Estimates, from a fitted model

Columns: ML-estimated thermal conductivity [W/mK]; ML-estimated Debye temperature Θ_D [K]; ML-estimated mean atomic volume [Å³]
Cd0.06Pb0.94S: 1.3 190 26
Cu3NbS2.3Se1.7: 2.8 271 21
NaSmTe2: 1.6 188 32
SrAg2S2: 1.1 233 22
Cs3Bi2I6Br3: 0.20 111 44
K3La2I6Cl3: 0.53 135 38
Ba3P2: 1.0 193 35
TbB0.98Zn0.02: 15 339 17.4
Ca3Sc2O5Te: 2.9 407 15.9
ZnH4SeO6: 1.3 342 10.2
CuK5Te3: 1.1 157 40
Na1.96K0.04SnTi2H2O8 (P-1, No. 2): 1.5 469 11.3
Na2ReCl6: 1.0 180 25
CsFeAs2H2O8: 2.0 313 13.8
KAg5Te3: 0.21 137 26
CuCr1.03Sn0.97S4: 1.3 308 18.8